Estimated by a model fitted to DFT

rhombohedral lanthanum aluminium oxide, substitutional calcium impurity at the lanthanum site complexed with a substitutional phosphorus impurity at the lanthanum site by surrogate HSE06 (remark: shallow levels aren't counted) → transition level ε(1-/3-) measured from the VBM 4.24 eV
zinc-blende SiGe [F-43m], La on Ge's site next to N on Si's site, an ordered alloy by surrogate HSE06 (remark: shallow levels aren't counted) → transition level ε(0/1-) measured from the VBM 0.95 eV
monoclinic HfO2 [P21/c], Y on Hf's site next to interstitial Li by ML-HSE06 (remark: shallow levels aren't counted) → transition level ε(0/1-) measured from the VBM 5.58 eV
HfSiO4 [I41/amd], Mn on Hf's site next to interstitial H by ML-estimated HSE06 (remark: shallow levels aren't counted) → transition level ε(3-/4-) measured from the VBM 7.05 eV
theta-Al2O3 [C2/m], C on O's site next to interstitial F by ML-estimated HSE06 (remark: shallow levels aren't counted) → transition level ε(5+/3+) measured from the VBM 0.4 eV
4H-SiC [P63mc], Cl on C's site next to S on Si's site by estimated HSE06 (remark: shallow levels aren't counted) → transition level ε(1+/0) measured from the VBM 2.57 eV
monoclinic zirconium(IV) oxide [P2_1/c, #14], substitutional chlorine impurity at the oxygen site complexed with manganese in an interstitial position by ML-HSE06 (remark: shallow levels aren't counted) → transition level ε(0/1-) measured from the VBM 4.94 eV
bixbyite In2O3 [Ia-3], Si on In's site next to Sr on In's site by ML-estimated HSE06 (remark: shallow levels aren't counted) → transition level ε(1+/0) measured from the VBM 0.68 eV